Estimated by a model fitted to DFT

ML-predicted r2SCAN+rVV10 gives HfB2(0001) on a Mo5Si3(101) substrate a work of interfacial separation of 4.9 J/m^2.
ML-predicted r2SCAN+rVV10 predicts that Ti5Te4(110) on a Ni2Ge(100) substrate has a work of interfacial separation of 1.7 J/m^2.